Al0.1875Ga0.8125P/GaAs on Al0.25Ga0.75P(001); ML-HSE06 + spin-orbit coupling; predicted Eg(Al0.1875Ga0.8125P) 2.2 eV
GaSb0.5As0.5/InSb heterojunction on a (001) In0.3125Ga0.6875As substrate; ML-HSE06 + spin-orbit coupling; predicted Eg(GaAs0.5Sb0.5) 0.8 eV
Cd0.5625Mg0.4375S0.375Se0.625/In0.5Al0.4375Ga0.0625As heterojunction on a (001) GaSb substrate; ML-HSE06 + spin-orbit coupling; predicted Eg(Cd0.5625Mg0.4375S0.375Se0.625) 2.2 eV
Al0.0625Ga0.9375As0.4375Sb0.5625/ZnSe heterojunction on a (001) InP substrate; ML-HSE06 + spin-orbit coupling; predicted Eg(Al0.0625Ga0.9375As0.4375Sb0.5625) 0.8 eV
In0.8125Ga0.1875As/Cd0.125Mg0.875Se on GaSb(001); ML-HSE06 + spin-orbit coupling; predicted Eg(In0.8125Ga0.1875As) 0.27 eV
Ge/In0.5Al0.25Ga0.25P heterojunction on a (001) In0.1875Ga0.8125P substrate; ML-HSE06 + spin-orbit coupling; predicted Eg(Ge) 0.7 eV
In0.3125Al0.6875As0.5625P0.4375/AlSb0.125As0.875 heterojunction on a (001) GaAs substrate; ML-HSE06 + spin-orbit coupling; predicted Eg(In0.3125Al0.6875As0.5625P0.4375) 2.0 eV
InAs/Al0.3125In0.6875P heterojunction on a (001) InP substrate; ML-HSE06 + spin-orbit coupling; predicted Eg(InAs) 0.33 eV
InP/Zn0.8125Mg0.1875Se on In0.3125Al0.6875P(110); ML-HSE06 + spin-orbit coupling; predicted Eg(InP) 1.3 eV
Ga0.0625In0.9375As/Ga0.875In0.125As heterojunction on a (001) GaAs substrate; ML-HSE06 + spin-orbit coupling; predicted Eg(In0.9375Ga0.0625As) 0.35 eV
Cd0.4375Mg0.5625S0.25Se0.75/Al0.125In0.875P heterojunction on a (001) InP substrate; ML-HSE06 + spin-orbit coupling; predicted Eg(Cd0.4375Mg0.5625S0.25Se0.75) 2.6 eV
In0.625Al0.1875Ga0.1875P/CdS on Hg0.375Mg0.625S(001); ML-HSE06 + spin-orbit coupling; predicted Eg(In0.625Al0.1875Ga0.1875P) 2.0 eV